# Estimates from a network trained on simulations for possibly hypothetical materials

crystal; functional; remark; electron barrier [eV]
tetragonal TaAs (103)/tetragonal Bi2O2Se (101) interface; ML-r2SCAN+rVV10 with HSE06 band edges; this method failed a lab check; -0.15